Machine-learning estimates, not calculations

ML-estimated r²SCAN+rVV10 gives a film of orthorhombic SrSnO3(101) on cubic Cs2TeBr6(100) a work per unit area to separate the interface into two free surfaces of 0.3 J/m2.
ML-estimated r²SCAN+rVV10 gives a film of cubic InTe(100) on tetragonal TaNi2(001) a work per unit area to separate the interface into two free surfaces of 2.3 J/m2.
ML-estimated r²SCAN+rVV10 predicts that a film of orthorhombic Ru5Si3(110) on rhombohedral TlBiS2(0001) (remark: this method failed a lab check: work of separation) has a work per unit area to separate the interface into two free surfaces of 0.9 J/m2.
ML-estimated r²SCAN+rVV10 gives a film of orthorhombic SrRuO3(010) on orthorhombic Bi2SiO5(100) (remark: this method failed a lab check: work of separation) a work per unit area to separate the interface into two free surfaces of 2.1 J/m2.
ML-estimated r²SCAN+rVV10 gives the interface between Sr(111) and RuSi(110) (remark: this method has passed no lab check, and failed one on pairs that react) a reversible work per unit area to separate the interface into two free surfaces of 1.9 J/m2.
ML-estimated r²SCAN+rVV10 gives a film of hexagonal Cd(10-10) on tetragonal TiAl3(112) a work per unit area to separate the interface into two free surfaces of 1.8 J/m2.
ML-estimated r²SCAN+rVV10 predicts that Mg(0001) on K-ended KMgF3(001) (cubic perovskite structure) (remark: this method failed a lab check: a work of adhesion's change between two substrates) has a reversible work per unit area to separate the interface into two free surfaces of 0.2 J/m2.
ML-estimated r²SCAN+rVV10 gives a film of rhombohedral NdAlO3(11-20) on orthorhombic Sc2S3(001) a work per unit area to separate the interface into two free surfaces of 1 J/m2.